* CsRbCu2Se2 (P2_1/m, monoclinic): ML-r²SCAN + SOC conduction band spin splitting parameter α_c 0.0000 eV Å
* SrRuH6 (R-3m, rhombohedral): ML-r²SCAN + SOC conduction band spin splitting parameter α_c 0.0000 eV Å
* BiInWO6 (P-31c, trigonal): ML-r²SCAN + SOC conduction band spin splitting parameter α_c 0.0000 eV Å
* Mg2Ga2Se5 (P63/mmc): ML-r²SCAN + SOC conduction band spin splitting parameter α_c 0.0000 eV Å
* SrYLiTe2Se (Cmcm): ML-r²SCAN + SOC conduction band spin splitting parameter α_c 0.0000 eV Å
* AgPdAs2O7 (C2, monoclinic): ML-r²SCAN + SOC conduction band spin splitting parameter α_c 0.1782 eV Å
* Rb2MgGeSe5 (P21): ML-r²SCAN + SOC conduction band spin splitting parameter α_c 0.0945 eV Å
* C34H30O8 (P-1, triclinic): ML-r²SCAN + SOC conduction band spin splitting parameter α_c 0.0000 eV Å
* C2H8NIn (P63/mmc): ML-r²SCAN + SOC conduction band spin splitting parameter α_c 0.0000 eV Å
* MnC6O2N6H8 (C2/m, monoclinic): ML-r²SCAN + SOC conduction band spin splitting parameter α_c 0.0000 eV Å
* RbHgAuO2 (Cmme, orthorhombic): ML-r²SCAN + SOC conduction band spin splitting parameter α_c 0.0000 eV Å
* CsInW2O8 (P-3m1): ML-r²SCAN + SOC conduction band spin splitting parameter α_c 0.0000 eV Å
* K3Ag5Br8 (R-3m, rhombohedral): ML-r²SCAN + SOC conduction band spin splitting parameter α_c 0.0000 eV Å
* Tl2Re3Se6 (C2/c, monoclinic): ML-r²SCAN + SOC conduction band spin splitting parameter α_c 0.0000 eV Å
* CaBi3O4Cl3 (I4mm): ML-r²SCAN + SOC conduction band spin splitting parameter α_c 0.2586 eV Å
* ordered Si0.4Ge0.6O2 (C2/m, monoclinic): ML-r²SCAN + SOC conduction band spin splitting parameter α_c 0.0000 eV Å
* In3SbS3 (Cm, monoclinic): ML-r²SCAN + SOC conduction band spin splitting parameter α_c 0.4796 eV Å
* LaZrO2N (Pnma): ML-r²SCAN + SOC conduction band spin splitting parameter α_c 0.0000 eV Å
* C14H12N2O4SMg (P-1, triclinic): ML-r²SCAN + SOC conduction band spin splitting parameter α_c 0.0000 eV Å
* Gd24InGa7O48 (Cm, monoclinic): ML-r²SCAN + SOC conduction band spin splitting parameter α_c 0.0650 eV Å
* Na4GeO3(NH2)2 (P2_1/c, monoclinic): ML-r²SCAN + SOC conduction band spin splitting parameter α_c 0.0000 eV Å
* zinc sulfate (ZnSO4) (Pmm2, orthorhombic): ML-r²SCAN + SOC conduction band spin splitting parameter α_c 0.0362 eV Å
* Ag2BaCl3Br (Immm, orthorhombic): ML-r²SCAN + SOC conduction band spin splitting parameter α_c 0.0000 eV Å
* Zn2In2Se5 (R3m, rhombohedral): ML-r²SCAN + SOC conduction band spin splitting parameter α_c 0.1690 eV Å